Learned estimates of DFT results for materials that may not exist (not calculations):

Al3B28 [#1] by ML-r2SCAN → reflectance at 550 nm 26.3 %
MnAuRh2 [#10] by ML-r2SCAN → reflectance at 550 nm 65.1 %
Sr4AuN2 [#63] by ML-r2SCAN → reflectance at 550 nm 33.8 %
Sr2LaScS4 [#10] by ML-r2SCAN+rVV10 → reflectance at 550 nm 7.3 %
HfGe2 [P6/mmm] by ML-r2SCAN → reflectance at 550 nm 60.1 %
YSc2Ni3 [P4/mmm] by ML-r2SCAN → reflectance at 550 nm 37.8 %
TiGe [#63] by ML-r2SCAN → reflectance at 550 nm 47.1 %
ScZn11Si [#12] by ML-r2SCAN → reflectance at 550 nm 68.9 %
Nb3Al14Zn2Ag [#23] by ML-r2SCAN → reflectance at 550 nm 57.0 %
Mo4SeSb2N [#164] by ML-r2SCAN → reflectance at 550 nm 52.6 %
AgLa7 [Fm-3m] by ML-r2SCAN → reflectance at 550 nm 74.9 %
Sr3Mg3Al3In2Au4 [#160] by ML-r2SCAN → reflectance at 550 nm 51.8 %
SrNiCuAu [#186] by ML-r2SCAN → reflectance at 550 nm 51.3 %
Y5RuPd2 [#55] by ML-r2SCAN → reflectance at 550 nm 49.8 %
Pb3As2 [R-3m] by ML-r2SCAN → reflectance at 550 nm 63.3 %
La3AlSi3Pt2 [C2/m] by ML-r2SCAN → reflectance at 550 nm 48.7 %
MnNi3Cu [C2] by ML-r2SCAN → reflectance at 550 nm 59.6 %
La2MnIr3Ge4 [P-4m2] by ML-r2SCAN → reflectance at 550 nm 45.5 %
ZrTaRh [#38] by ML-r2SCAN → reflectance at 550 nm 60.2 %
Hf2Sc2AlNi6Ge4 [#166] by ML-r2SCAN → reflectance at 550 nm 45.6 %
Sc3Cu2Au [#164] by ML-r2SCAN → reflectance at 550 nm 33.0 %
PdZn7 [#225] by ML-r2SCAN → reflectance at 550 nm 76.1 %
CaAg4N2 [#166] by ML-r2SCAN → reflectance at 550 nm 37.5 %
LiMg2FeIr2Pt [#160] by ML-r2SCAN → reflectance at 550 nm 58.7 %
Sr2AlSi [#11] by ML-r2SCAN → reflectance at 550 nm 41.7 %
Ca2ZnFe2 [#12] by ML-r2SCAN → reflectance at 550 nm 53.0 %
Y4Ni2Pd [#166] by ML-r2SCAN → reflectance at 550 nm 45.3 %
HfCoPtAl [F-43m] by ML-r2SCAN → reflectance at 550 nm 46.9 %
Ta2Cr2SnGeW2 [#26] by ML-r2SCAN → reflectance at 550 nm 54.4 %
Hf7Sn3Ge2Pt13 [#146] by ML-r2SCAN → reflectance at 550 nm 48.6 %
Y8ScTe4Se3 [#8] by ML-r2SCAN+rVV10 → reflectance at 550 nm 38.7 %
CoIrGe2 [#25] by ML-r2SCAN → reflectance at 550 nm 47.7 %